# Approximate values from a learned model for real and hypothetical materials (not calculations)

hexagonal WS2(0001)/hexagonal BaAgSb(11-20) heterojunction, coincidence cell 2 / ML-r²SCAN+rVV10 with HSE06 band edges / valence offset (film less substrate) -1.30 eV
α-Ge3N4(10-10)/rock-salt NdN(100) heterojunction / ML-r²SCAN+rVV10 with HSE06 band edges (remark: 4f levels left out) / valence offset (film less substrate) -1.39 eV
orthorhombic InGaN2(110) [wurtzite (10-10)]/chalcopyrite MgGeAs2(001) heterojunction / ML-r²SCAN+rVV10 with HSE06 band edges / valence offset (film less substrate) -1.17 eV
I-4 ZnIn2Se4(001) on P63/mmc WSe2(0001) / ML-r²SCAN+rVV10 with HSE06 band edges / valence offset (film less substrate) -0.22 eV
trigonal Nd2O2Se(0001)/rhombohedral SrNiF6(11-20) heterojunction / ML-r²SCAN+rVV10 with HSE06 band edges (remark: 4f levels left out) / valence offset (film less substrate) 3.31 eV
trigonal InSiTe3(0001)/cubic GaAs(110) heterojunction / ML-r²SCAN+rVV10 with HSE06 band edges / valence offset (film less substrate) -0.40 eV
perovskite YScO3(100)/kesterite Cu2ZnSnS4(001) heterojunction, coincidence cell 2 / ML-r²SCAN+rVV10 with HSE06 band edges / valence offset (film less substrate) -2.54 eV
cubic InSb(110)/double perovskite Ca3WO6(10-1) heterojunction / ML-r²SCAN+rVV10 with HSE06 band edges / valence offset (film less substrate) 3.49 eV
orthorhombic P(010)/cubic GaP(110) heterojunction / ML-r²SCAN+rVV10 with HSE06 band edges / valence offset (film less substrate) 1.04 eV
tetragonal BaHI(001)/tetragonal LaCuOSe(100) heterojunction / ML-r²SCAN+rVV10 with HSE06 band edges / valence offset (film less substrate) -1.74 eV
orthorhombic BaCO3(100)/cubic Mg3NF3(100) heterojunction / ML-r²SCAN+rVV10 with HSE06 band edges / valence offset (film less substrate) -1.41 eV
orthorhombic CrSBr(001)/orthorhombic PbZrO3(001) heterojunction / ML-r²SCAN+rVV10 with HSE06 band edges / valence offset (film less substrate) -1.02 eV
tetragonal InGaP2(001) [zincblende (100)]/tetragonal MgSiAs2(101) heterojunction / ML-r²SCAN+rVV10 with HSE06 band edges / valence offset (film less substrate) 0.15 eV
P63/mmc WSe2(0001) on R-3m Ba3Nb2O8(01-12), fit 3 / ML-r²SCAN+rVV10 with HSE06 band edges / valence offset (film less substrate) 2.04 eV
Imma Ca3GeO(121) on I-42d SiO2(001) / ML-r²SCAN+rVV10 with HSE06 band edges / valence offset (film less substrate) 6.12 eV
rhombohedral Al2O3(0001)/rhombohedral Sr3P2O8(01-12) heterojunction, coincidence cell 2 / ML-r²SCAN+rVV10 with HSE06 band edges / valence offset (film less substrate) -0.21 eV
P4/ncc Sr3SiO5(101) on F-43m BN(110) / ML-r²SCAN+rVV10 with HSE06 band edges / valence offset (film less substrate) -0.15 eV
rhombohedral InF3(01-12)/rhombohedral RbHoO2(10-14) heterojunction, coincidence cell 2 / ML-r²SCAN+rVV10 with HSE06 band edges (remark: 4f levels left out) / valence offset (film less substrate) -4.82 eV
cubic Ar(111)/monoclinic HgCdO2(11-1) heterojunction / ML-r²SCAN+rVV10 with HSE06 band edges / valence offset (film less substrate) -5.04 eV
cubic BeSe(110)/rhombohedral RbSmSe2(11-20) heterojunction / ML-r²SCAN+rVV10 with HSE06 band edges (remark: 4f levels left out) / valence offset (film less substrate) -0.39 eV
I-42m Ag2ZnSnS4(001) on F-43m GaP(110) / ML-r²SCAN+rVV10 with HSE06 band edges / valence offset (film less substrate) 0.36 eV
SiC(110) [F-43m]/tetragonal Sr4As2O(001) heterojunction / ML-r²SCAN+rVV10 with HSE06 band edges / valence offset (film less substrate) -0.71 eV
cubic InP(110)/rhombohedral GeTe(11-20) heterojunction / ML-r²SCAN+rVV10 with HSE06 band edges / valence offset (film less substrate) -0.96 eV
fergusonite NdNbO4(110)/tetragonal BaTiO3(100) heterojunction / ML-r²SCAN+rVV10 with HSE06 band edges (remark: 4f levels left out) / valence offset (film less substrate) -0.29 eV